Estimated by a model fitted to DFT

ML-predicted r2SCAN+rVV10 predicts that P4/mmm FePt(101)/F-43m BP(110) (remark: this method failed a lab check: work of separation) has an ideal work of separation (W_sep) of 2.9 J/m².

ML-predicted r2SCAN+rVV10 gives Ni(001) on Ti2N(111) (anti-rutile structure) (remark: this method has passed no lab check, and failed one on pairs that react) a separation work of 4 J/m².

ML-predicted r2SCAN+rVV10 gives I41/a BaMoO4(001) on P-43m Cu3TaSe4(100) an ideal work of separation (W_sep) of 0.6 J/m².

ML-predicted r2SCAN+rVV10 gives Fddd Sc2S3(001)/R-3m CdCN2(01-12) an ideal work of separation (W_sep) of 1.2 J/m².

ML-predicted r2SCAN+rVV10 gives F-43m GaP(110)/Pnma Ca3SiO(001) an ideal work of separation (W_sep) of 1.3 J/m².

ML-predicted r2SCAN+rVV10 gives Im-3m K(110)/P2_1/c Sr2B2O5(101) (remark: this method failed a lab check: work of separation) an ideal work of separation (W_sep) of 0.5 J/m².

ML-predicted r2SCAN+rVV10 predicts that Fm-3m Pt(111)/Pm-3m Pd3Sn(111) has an ideal work of separation (W_sep) of 3.7 J/m².

ML-predicted r2SCAN+rVV10 predicts that P6/mmm TaB2(10-11)/Fm-3m Ni(110) has an ideal work of separation (W_sep) of 3.7 J/m².